Calculated results with some random noise added

compound; space group; system; functional; result
ZnO; P63mc; Cr migration by the interstitial mechanism, wurtzite, charge +3, unpaired electrons: 3; approximate r2SCAN; 2D migration barrier in the (0 0 1) plane 1.15 eV
Ru; P63/mmc; V_Ru-mediated W_Ru diffusion, hcp; approximate r2SCAN; migration barrier in all three dimensions 2.32 eV